Calculated results with some random noise added

approximate HSE06 predicts that B at an Al site next to Mg on the Al site in wurtzite AlN in P63mc has an equilibrium binding energy at the conduction band's bottom of 0.06 eV.
approximate HSE06 predicts that a nearest-neighbor pair of a Li atom at an interstitial site and C at an O site in alpha-quartz SiO2 has a neutral complex dissociation energy of 4.14 eV.
approximate HSE06 predicts that C at a site normally held by O next to one C atom in place of a host O atom in polar orthorhombic HfO2 (remark: a level of C_O–C_O may be missing) has a binding energy for C_O(-1) + C_O(0) → C_O–C_O(-1) of 4.1 eV.
approximate HSE06 predicts that a tantalum atom occupying a zirconium site beside germanium substituting for zirconium in monoclinic ZrO2 has an energy gain upon Ge_Zr(+1) + Ta_Zr(+1) → Ge_Zr–Ta_Zr(+2) of -0.41 eV.
approximate HSE06 gives In on Ga's site next to interstitial N in wurtzite GaN in P63mc a E_B (neutral) of 0.03 eV.
approximate HSE06 gives one Ge atom in place of a host Al atom directly beside Ti at a site normally held by Al in corundum (Al2O3) a binding energy for Ge_Al(-1) + Ti_Al(-1) → Ge_Al–Ti_Al(-2) of -0.42 eV.
approximate HSE06 gives As on Si's site next to vanadium (V, which isn't a vacancy) on Si's site in 4H-SiC in P63mc a complex binding energy (EF at the VBM, energy released on pairing) of -0.21 eV.